ML-DFT-r2SCAN predicts that Al₂N₇Zr₅ (No. 156) has a formation energy per atom of -1.73 eV per atom.

an ML model of a dielectric-dependent hybrid+SOC gives KNbO3/CaZr0.5Ti0.5O3 on BaSnO3(001) (remark: this method failed a lab check) a ΔEc (CaZr₀.₅Ti₀.₅O₃ relative to KNbO₃) of 1.35 eV.

ML-r2SCANh predicts that As₄BeGe₂Zn (No. 82) (remark: without LO-TO splitting) has a top zone-centre optical mode of 498 cm^-1.

ML-DFT-r2SCAN gives NiSc4Al6O16 (C2/m) a bulk modulus K of 184 GPa.

ML-r2SCAN+rVV10 with HSE06 band edges gives carbon incorporated on the antimony sublattice (C(Sb)) in Sb₃ScTe₆ (No. 166) (remark: further charges may be stable) a trap level Et − Ev (0/−) of 0.00 eV.

ML-RPBE predicts that the CMo(111) surface (No. 225) has an OOH adsorption energy (RPBE) of 3.04 eV.

ML-DFT-r2SCAN gives (Ho,Rb)Ox-inserted amorphous SiO₂/HfO₂ (inserted cations: 75% Ho, 25% Rb) (remark: a learned potential made the glass; this method failed a lab check; the HfO2 is largely crystalline) a Vt shift of -0.762 V.

ML-DFT-r2SCAN predicts that AlPb on amorphous HfSiO4 (remark: a learned potential made the glass) has an unrelaxed work of adhesion of 0.47 J m-2.